compound  method  interface dipole potential [eV]
RbO(001) with a Pt(100) overlayer  ML-r2SCAN+rVV10  4.2
CaO(100) with a Co2Si(001) overlayer  ML-r2SCAN+rVV10  2.7
Ta3N5(001) with a hexagonal CdSe(10-10) overlayer  ML-r2SCAN+rVV10  0.9
Ca4As2O(101) with a V6C5(0001) overlayer  ML-r2SCAN+rVV10  3.1
Fm-3m PtSn2(111) on I41/amd BaCu2O2(100)  ML-r2SCAN+rVV10  1.3
Na2Se(111) with a MgSe2(100) overlayer  ML-r2SCAN+rVV10  0.9
TiO2(110) [P4_2/mnm] with a Sb2Te3(0001) overlayer  ML-r2SCAN+rVV10  -0.5
Fm-3m SrSe(100) on C2/m As2Te3(201)  ML-r2SCAN+rVV10  -0.3
Fm-3m LiCl(100) on I-42d CuInSe2(103)  ML-r2SCAN+rVV10  -0.5
Pm-3m KZnF3(110) on P4mm BaTiO3(110)  ML-r2SCAN+rVV10  0.6
trigonal GeO2(10-10) with a Sc2S3(001) overlayer  ML-r2SCAN+rVV10  -1.3
Ga2AsP(112) [zincblende (110)] with a Ba2ZnN2(001) overlayer, coincidence cell 4  ML-r2SCAN+rVV10  -2.6
GaP(110) with an InGaAs2(001) [zincblende (100)] overlayer  ML-r2SCAN+rVV10  -0.5
Rb2PbCl6(100) with a WN(10-12) overlayer  ML-r2SCAN+rVV10  -0.4
ZnGa2O4(100) with a CaP(10-10) overlayer  ML-r2SCAN+rVV10  -2.1
LaSeF(0001) with a V(100) overlayer  ML-r2SCAN+rVV10  0.4
KPrTe2(10-14) with a hexagonal C(0001) overlayer  ML-r2SCAN+rVV10  -0.1
Fm-3m CaF2(111) on I-42d CdGeAs2(101)  ML-r2SCAN+rVV10  -0.4
I41md NbP(101) on Fd-3m Bi2Sn2O7(110)  ML-r2SCAN+rVV10  0.1
BeSiN2(010) with a HfMo2(111) overlayer  ML-r2SCAN+rVV10  0.0
CuBr(110) with a Si3Ge(110) [diamond structure (100)] overlayer  ML-r2SCAN+rVV10  -0.1
Ag3PSe4(010) with a CdBr2(0001) overlayer  ML-r2SCAN+rVV10  -0.1
P-3m1 MgBr2(0001) on P21 HfZrO4(001) [ferroelectric hafnia (100)]  ML-r2SCAN+rVV10  -0.3
tetragonal ZrO2(001) with a cubic ZrO2(111) overlayer  ML-r2SCAN+rVV10  -0.3